ML estimates (not calculations)

ML-r²SCAN+rVV10 gives Ca3La2Si3Bi4O18 (space group P42/mcm) a mean lattice thermal conductivity with one isotope of each element at 300 K by the Boltzmann equation in r2SCAN of 1.48 W/(m K).